- Bi1 O9 V3 (space group C222₁, #20): ML-DD-r2SCANH with spin-orbit coupling minimum direct energy gap less the fundamental gap with the dielectric-dependent hybrid DD-r²SCANH 0.031 eV
- Hg1 Mg2 Se3 (space group Imm2, #44): ML-DD-r2SCANH with spin-orbit coupling minimum direct energy gap less the fundamental gap with the dielectric-dependent hybrid DD-r²SCANH 0.001 eV